Machine-learning estimates, not calculations

{"formula": "monoclinic HfO2", "case": "Ti_Hf substitutional defect directly beside a single Nb atom replacing Hf", "xc": "ML-predicted HSE06", "pair binding energy for a Fermi level at the host's own trapped hole's level [eV]": -0.1}